Ca4LaInSb6Pt8 (P3m1)
functional: ML-r²SCAN
modulus of rigidity: 30.8 GPa

RbLi2Na6Sb3 (P-3m1)
functional: an ML model of an optimally tuned hybrid with spin-orbit coupling
predicted bandgap: 1.50 eV

monoclinic SrBi2O4(100) grown on cubic cobalt disilicide (110)
functional: ML-r2SCAN+rVV10
remark: this method failed a lab check
work of separation: 0.80 J m⁻²

WZnO3F2 (Cmcm), N atom occupying an O lattice site
functional: ML-HSE
remark: further charges may be stable
ε(+/0) − Ev: 1.21 eV

NaRhW2O8 (P2/c)
functional: ML-HSE
ε(0): 12.6

cobalt(0001)/olivine-structured beryllium aluminate (101)
functional: ML-r2SCAN+rVV10
remark: this method failed a lab check
work of separation: 1.42 J m⁻²

Ba8La2PPt13 (Amm2)
functional: ML-r²SCAN
modulus of rigidity: 24.6 GPa

Cr2K2HAsO10 (P3221)
functional: ML-r²SCAN
modulus of rigidity: 12.8 GPa

amorphous La0.72Si0.28O1.113N0.351
functional: an ML model of a learned potential
density: 5.49 g/cc

LiCs2TlI4 (P2/m)
functional: ML-r2SCAN+rVV10
effective mass (holes): 1.56 m_0

V2Li6O7 (P2/m)
functional: ML-r²SCAN
B0: 111 GPa

Ta2MgY3S8 (R3)
functional: ML-r²SCAN
remark: without LO-TO splitting
highest-frequency Γ mode without LO–TO splitting: 371 cm⁻¹

amorphous Fe46Ta16B38
functional: ML-r²SCAN
remark: a learned potential made the glass
density: 9.53 g/cc

In0.25Ga0.75As/In0.625Ga0.375P on InP(110)
functional: ML-HSE06 + spin-orbit coupling
remark: this method failed a lab check
valence-band offset (In0.25Ga0.75As minus In0.625Ga0.375P): 0.40 eV

amorphous Si80Ta20 oxynitride with 32% N
functional: ML-r²SCAN
remark: a learned potential made the glass
predicted energy gap including band tails: 2.40 eV

C2H2Cs2N10 (P212121)
functional: ML-HSE
predicted bandgap: 5.48 eV